Surrogate-model predictions

Q: What does ML-predicted r²SCAN+rVV10 give for the ZrTe$_2$(0001) [P-3m1]/Ti$_3$Se$_4$(10-10) [P6$_3$/m] interface?
A: The work of separation is 0.88 J/m².

Task: estimate the ML-predicted r²SCAN+rVV10 result for the HfRu(111) [Pm-3m]/WS$_2$(0001) [P6$_3$/mmc] interface (remark: this method failed a lab check: work of separation).
Answer: work of separation 1.47 J/m²

Task: estimate the ML-predicted r²SCAN+rVV10 result for the MoP$_2$(010) [Cmc2$_1$]/Ba$_2$HfS$_4$(001) [I4/mmm] interface (remark: this method failed a lab check: work of separation).
Answer: work of separation 0.64 J/m²

Q: What does ML-predicted r²SCAN+rVV10 give for P42/nmc HfO2(100) on P2/c MgWO4(110)?
A: The work of separation is 3.05 J/m².

Task: estimate the ML-predicted r²SCAN+rVV10 result for Cmcm Ta3N5(001) on R-3m Sr2NBr(0001).
Answer: work of separation 0.45 J/m²

Q: What does ML-predicted r²SCAN+rVV10 give for the Sn(100) [I4$_1$/amd]/MoO$_2$(010) [P2$_1$/c] interface?
A: The work of separation is 0.79 J/m².

Q: What does ML-predicted r²SCAN+rVV10 give for C2/m Pt3Si(10-1) on I4/mmm Pt2Si(112)?
A: The work of separation is 3.06 J/m².

Task: estimate the ML-predicted r²SCAN+rVV10 result for the Mo$_5$Si$_3$(100) [I4/mcm]/RbBr(100) [Fm-3m] interface (remark: this method failed a lab check: work of separation).
Answer: work of separation 0.62 J/m²

Q: What does ML-predicted r²SCAN+rVV10 give for a K2PtCl6(111) [Fm-3m]/CrGeTe3(0001) [R-3] junction?
A: The work of separation is 0.3 J/m².

Task: estimate the ML-predicted r²SCAN+rVV10 result for Pm-3m HfRu(100) on P4/nmm LaOF(001) (remark: this method failed a lab check: work of separation).
Answer: work of separation 1.61 J/m²

Task: estimate the ML-predicted r²SCAN+rVV10 result for a Ca(111)/TaN-ended ε-TaN-type TaN(11−21) stack (remark: this method has passed no lab check, and failed one on pairs that react).
Answer: work of separation 2.22 J/m²

Task: estimate the ML-predicted r²SCAN+rVV10 result for the Sr$_2$PdO$_3$(001) [Immm]/HfS$_2$(0001) [P-3m1] interface.
Answer: work of separation 0.49 J/m²

Q: What does ML-predicted r²SCAN+rVV10 give for the Hf$_3$Ge$_2$(111) [P4/mbm]/RbLuS$_2$(10-11) [R-3m] interface (remark: this method failed a lab check: work of separation)?
A: The work of separation is 1.08 J/m².

Q: What does ML-predicted r²SCAN+rVV10 give for the YB$_2$(10-10) [P6/mmm]/NdHg(100) [Pm-3m] interface?
A: The work of separation is 3.9 J/m².

Q: What does ML-predicted r²SCAN+rVV10 give for Pm-3m LaB6(111) on I-42d MgGeP2(100) (remark: this method failed a lab check: work of separation)?
A: The work of separation is 1.21 J/m².

Task: estimate the ML-predicted r²SCAN+rVV10 result for the FeNi$_3$(110) [Pm-3m]/LiGa(110) [Fd-3m] interface.
Answer: work of separation 3.24 J/m²

Task: estimate the ML-predicted r²SCAN+rVV10 result for an Al$_3$Sc(111)/HfSi$_2$(101) stack (remark: this method has passed no lab check, and failed one on pairs that react).
Answer: work of separation 2.29 J/m²

Task: estimate the ML-predicted r²SCAN+rVV10 result for an Au(001)/CaMoO$_4$(112) stack (remark: this method failed a lab check: a work of adhesion's change between two substrates).
Answer: work of separation 0.59 J/m²

Q: What does ML-predicted r²SCAN+rVV10 give for the Ta$_3$AlC$_2$(0001) [P6$_3$/mmc]/PtSe$_2$(0001) [P-3m1] interface?
A: The work of separation is 2.33 J/m².

Task: estimate the ML-predicted r²SCAN+rVV10 result for the InAs(110) [F-43m]/Cu$_2$CdSnTe$_4$(001) [I-42m] interface.
Answer: work of separation 0.43 J/m²

Task: estimate the ML-predicted r²SCAN+rVV10 result for the Ti$_5$Se$_4$(100) [I4/m]/V$_3$S(101) [I-42m] interface.
Answer: work of separation 1.8 J/m²

Q: What does ML-predicted r²SCAN+rVV10 give for the K(111) [Im-3m]/MgB$_4$(100) [Pnma] interface (remark: this method failed a lab check: work of separation)?
A: The work of separation is 0.96 J/m².

Task: estimate the ML-predicted r²SCAN+rVV10 result for the Ir(110) [Fm-3m]/NdSF(001) [P4/nmm] interface (remark: this method failed a lab check: work of separation).
Answer: work of separation 2.18 J/m²

Task: estimate the ML-predicted r²SCAN+rVV10 result for the NbP(001) [I4$_1$md]/Cu$_3$PSe$_4$(110) [Pmn2$_1$] interface (remark: this method failed a lab check: work of separation).
Answer: work of separation 2.72 J/m²

Task: estimate the ML-predicted r²SCAN+rVV10 result for the Hf(10-11) [P6$_3$/mmc]/LaNbO$_4$(010) [C2/c] interface (remark: this method failed a lab check: work of separation).
Answer: work of separation 1.91 J/m²

Task: estimate the ML-predicted r²SCAN+rVV10 result for the CuBS$_2$(110) [I-42d]/Rb$_2$CaH$_4$(001) [I4/mmm] interface.
Answer: work of separation 0.37 J/m²

Q: What does ML-predicted r²SCAN+rVV10 give for the Ti$_5$Se$_4$(110) [I4/m]/Xe(100) [Fm-3m] interface (remark: this method failed a lab check: work of separation)?
A: The work of separation is 0.15 J/m².

Q: What does ML-predicted r²SCAN+rVV10 give for the ThN(100) [Fm-3m]/SrMnO$_3$(100) [Pm-3m] interface (remark: this method failed a lab check: work of separation)?
A: The work of separation is 4.59 J/m².

Task: estimate the ML-predicted r²SCAN+rVV10 result for the ScAlO$_3$(110) [Pnma]/BeF$_2$(10-10) [P3$_1$21] interface.
Answer: work of separation 2.04 J/m²

Task: estimate the ML-predicted r²SCAN+rVV10 result for the TiW(111) [Fd-3m] [bcc (111)]/TaN(10-11) [P-6m2] interface.
Answer: work of separation 4.87 J/m²

Task: estimate the ML-predicted r²SCAN+rVV10 result for the RaF$_2$(111) [Fm-3m]/NiTiO$_3$(0001) [R-3] interface.
Answer: work of separation 1.7 J/m²

Q: What does ML-predicted r²SCAN+rVV10 give for the In(110) [I4/mmm]/Cr$_3$C(001) [Pnma] interface?
A: The work of separation is 3.06 J/m².